Values estimated by a neural network for known or invented materials (not first-principles results):

| Compound | Symmetry | Theory | Result |
|---|---|---|---|
| magnesium manganese tin oxide (MgMnSn₂O₆) | P3̄m1, trigonal | ML-r2SCAN+U | universal anisotropic index 0.8 |
| Sr2PdGe | Fm-3m | ML-r2SCAN | total DOS at the Fermi energy 0.57 per eV per atom |
| La2PdAuP2 | P-6m2 | ML-r2SCAN | B/G ratio 2.4 |
| Li2Sn(OH)6 | P21/c | ML-r2SCAN with spin–orbit coupling | SOC-induced conduction-band spin splitting 0 meV |
| CuSr2Sn3O9 | C2 | ML-r2SCAN shifted to the HSE06 gap | Abbe value 25 |
| V-Au-In compound V₄AuIn | P4/mmm, tetragonal | ML-r2SCAN | hyperbolic bandwidth 0.00 eV |
| N6H8O6U | P21 | ML-r2SCAN+rVV10 | amorphous limit of the lattice thermal conductivity 0.8 W m-1 K-1 |
| hafnium vanadium oxide (HfVO₃) | P1̄, triclinic | ML-r2SCAN+U | logarithmic volume derivative of the magnetic moment 0.3 |
| In-Pt compound In₃Pt₅ | Cmmm, orthorhombic | ML-r2SCAN | interband part of Im ε(ω) at a photon energy of 0.5 eV 39 |
| La-Ir-Sc-Al compound LaIrScAl | R3m, rhombohedral | ML-r2SCAN | binding energy per atom relative to free atoms (SOC included) 5.2 eV/atom |
| Ni-Pt-Al compound Ni₃PtAl₄ | P4/mmm, tetragonal | ML-r2SCAN | hyperbolic bandwidth 0.00 eV |
| potassium oxide (K₂O₂) | P6̄2m, hexagonal | ML-r2SCAN | predicted direct-gap volume deformation potential a_V -2.7 eV |
| Y4MgCr3O12 | P-1 | ML-HSE06 | sub-bandgap reflectance 0.14 |
| C6H6W2O5 | P-1 | ML-r2SCAN+rVV10 | energy separation between the two highest valence bands 0.02 eV |
| GaPOSe₃ | P1, triclinic | ML-r2SCAN | electron density-of-states effective mass 1.3 m0 |
| Hf-Ag-Os-Pt compound Hf₂Ag₄Os₃Pt₃ | P4mm, tetragonal | ML-r2SCAN | R(450 nm) 54 % |